Predictions of a model fitted to DFT for known or invented materials

[ML-r²SCAN+rVV10 with HSE06 band edges] SmAg3Se3 (samarium silver selenide) (space group R-3, #148), H interstitial (H_i), in the growth that favours it most (remark: further charges may be stable): formation energy with the Fermi level at midgap = 1.67 eV